Surrogate-model predictions

formula & symmetry & case & theory & migration barrier [eV] \\
\hline
zinc-blende ZnSe & F$\bar{4}$3m & tungsten interstitial migration, +3 charge state & surrogate r²SCAN & 1.29 \\